Estimates for ideal, clean interfaces

MgAu(110)/rhombohedral Ga<sub>2</sub>O<sub>3</sub>(10-11) by estimated r2SCAN+rVV10 (remark: this method failed a lab check: work of separation) => interface separation energy 1.92 J/m^2
Co<sub>2</sub>FeAl(111)/Nb<sub>3</sub>B<sub>2</sub>(100) by estimated r2SCAN+rVV10 => interface separation energy 4.72 J/m^2
Pt<sub>3</sub>Sn(111)/Ta-terminated ε-TaN-structured TaN(0001) by estimated r2SCAN+rVV10 (remark: this method has passed no lab check, and failed one on pairs that react) => work of interfacial separation per unit area 5.37 J/m^2
Al(111)/Ni<sub>3</sub>Si(111) by estimated r2SCAN+rVV10 => interface separation energy 3.46 J/m^2
Pnma PdGe(111) on P6/mmm SrPd5(11-21) by estimated r2SCAN+rVV10 => interface separation energy 3.07 J/m^2
Fe<sub>3</sub>Al(100)/Pt(111) by estimated r2SCAN+rVV10 => interface separation energy 5.01 J/m^2
Nb(110)/AuSn(10-11) by estimated r2SCAN+rVV10 => interface separation energy 2.89 J/m^2
YGa<sub>2</sub>(10-11)/VTc(110) by estimated r2SCAN+rVV10 => interface separation energy 3.36 J/m^2
Ti(10-10)/YPtSb(100) by estimated r2SCAN+rVV10 (remark: this method failed a lab check: work of separation) => interface separation energy 3.23 J/m^2
LaCuOS(102)/Mg<sub>3</sub>Sb<sub>2</sub>(0001) by estimated r2SCAN+rVV10 => interface separation energy 0.99 J/m^2
trigonal La<sub>2</sub>O<sub>3</sub>(0001)/SrTe(100) by estimated r2SCAN+rVV10 => interface separation energy 0.78 J/m^2
WSi<sub>2</sub>(001)/Nb<sub>2</sub>B<sub>3</sub>(111) by estimated r2SCAN+rVV10 => interface separation energy 3.65 J/m^2
VB(010)/PtSn<sub>2</sub>(110) by estimated r2SCAN+rVV10 => interface separation energy 3.04 J/m^2
WN(10-10)/TiIr<sub>3</sub>(111) by estimated r2SCAN+rVV10 => interface separation energy 2.31 J/m^2
Fe<sub>2</sub>B(001)/Cu<sub>2</sub>ZnSnSe<sub>4</sub>(100) by estimated r2SCAN+rVV10 (remark: this method failed a lab check: work of separation) => interface separation energy 2.14 J/m^2
Hf(10-11)/TiAl(001) by estimated r2SCAN+rVV10 => interface separation energy 4.08 J/m^2